* Hf(SO4)2 (Pc): ML-r²SCAN+rVV10, without spin-orbit coupling, over all directions CBM effective mass 2.5 m₀
* CdZnTe2 (110) with a Ti3Pt overlayer: ML-r²SCAN with HSE06 band edges (remark: this method failed a lab check) Schottky barrier height for electrons 0.4 eV
* Mg4PoSe3 (#12): ML-DFT-HSE06 estimated band gap Eg 1.4 eV
* Nb4V2Pt5 (#72): ML-DFT-r2SCAN ρ(300 K) 65 μΩ·cm
* Bi2Pd4O11 (#15): ML-HSE06, on the structure from r²SCAN+rVV10 ε∞ (HSE06) 9
* ZnO (#186), vanadium at the Zn position: ML-r²SCAN with HSE06 band edges (remark: further charges may be stable) transition level ε(0/1+) measured from the VBM 2.5 eV
* Cu3Pa7O19 (P63/m), at 300 K: ML-r²SCAN+U isotope-pure lattice thermal conductivity (LTC) 1.8 W m-1 K-1
* LaCu2In2 (#129), (100) facet: ML-r²SCAN+rVV10 vacuum work function 4.0 eV
* crystalline Hf3TiC4 gate on amorphous hafnium silicate: ML-DFT-r2SCAN (remark: a learned potential made the glass; this method failed a lab check) effective metal work function 4.9 eV
* crystalline HfTaC2 on amorphous Al2O3 with 7 O/nm² between them: ML-DFT-r2SCAN (remark: a learned potential made the glass) unrelaxed interfacial separation energy per unit area 1.8 J/m²
* amorphous SiO2/HfO2 with an oxide layer of 50% Al and 50% Ti: ML-DFT-r2SCAN (remark: a learned potential made the glass; this method failed a lab check; the HfO2 is largely crystalline) Vt shift 0.08 V
* Ba2Ca5I3O2 (#139): ML-r²SCAN+rVV10 plasma frequency 2.1 eV
* Pb2ZrTiO6 (#99), N at the O position (N_{O}), optimal growth conditions for forming the defect: ML-r²SCAN with HSE06 band edges (remark: further charges may be stable) formation energy with the Fermi level at midgap 2.6 eV
* V2Rh3 (#139), (114) facet: ML-r²SCAN+rVV10 E_surf 2.8 J/m²
* WSi2 on 6H-SiC(000-1): ML-DFT-r2SCAN interfacial energy γ 2.5 J/m²
* SrHfO3/La0.5Bi0.5ScO3 on LaScO3(001): an ML model of a dielectric-dependent hybrid+SOC (remark: this method failed a lab check) valence-band offset (SrHfO3 minus La0.5Bi0.5ScO3) -1.2 eV